Approximate values: calculated results with some random noise added.

For AlAs/Al0.875Ga0.125As on GaAs(001), we find the approximate HSE06+SOC valence-band edge of AlAs above that of Al0.875Ga0.125As to be about -0.14 eV.
Turning to diffusion of interstitial nitrogen in bulk 2H-WSe2 (neutral charge state, unpaired electrons: 1), the approximate r2SCAN migration energy barrier Em parallel to the (0 0 1) plane amounts to 2.40 eV.
In the case of Sn substituting for Ge or Si at the interface between Si0.5Ge0.5 and the Ge(001) substrate (1.55×10¹⁴ atoms/cm²) (remark: the alloy is an ordered stand-in), the interfacial segregation energy (Ge bulk reference) from approximate r2SCAN is 0.05 eV.
For C on Ge's site next to Sn on Ge's site in diamond-cubic Ge (Fd-3m), approximate r2SCAN gives the lowest total energy found for defects 4.01 Å apart minus that of the nearest pair in the 0 charge state as about 0.14 eV.
The table lists the approximate r2SCAN segregation energy at the most favorable site for Ni in the Pt matrix (T = 400 K) as -0.2 eV.
For reference, the approximate HSE06 metastable trap level Et − Ev (+/0) for a vacancy of Hf next to interstitial H in HfSiO4 (I41/amd) (remark: the host may rearrange around v_Hf–H_i(+1)) is 1.28 eV.
Estimated association energy for neutral pair from neutral constituents (positive if bound) for a hafnium dopant on an indium site complexed with interstitial oxygen in bixbyite In2O3 (Ia-3) (approximate HSE06): about 1.15 eV.
According to approximate HSE06, the metastable trap depth Ec − Et (3−/4−) for a magnesium dopant on a hafnium site complexed with a strontium dopant on a hafnium site in monoclinic HfO2 (remark: Mg_Hf–Sr_Hf(-4) may not be converged) equals about 4.00 eV.
The approximate HSE06 value of the metastable trap depth Ec − Et (−/2−) for an indium dopant on a hafnium site complexed with an interstitial fluorine atom in m-HfO2 (remark: In_Hf–F_i can rearrange into a lower defect) is 3.9 eV.
Turning to F migration by the interstitial mechanism in Ni (Fm-3m, fcc), the approximate r2SCAN energy barrier for three-dimensional migration amounts to about 0.86 eV.
Checked the approximate r2SCAN energy barrier for three-dimensional migration for diffusion of interstitial iron in diamond-cubic Ge (1+ charge state, unpaired electrons: 3) (remark: The search reached its limit of time before it had tried every likely hop, so a lower path is likelier than usual) and got 0.1 eV.
The approximate r2SCAN value of the trap level Et − Ev (−/3−) for a magnesium dopant on a hafnium site complexed with a scandium dopant on a hafnium site in o-HfO2 (Pca2_1) is 0.62 eV.
Approximate r2SCAN predicts the highest transition state energy for dopant hopping for vacancy-assisted diffusion of substitutional magnesium on tantalum sites in bcc Ta to be 1.02 eV.
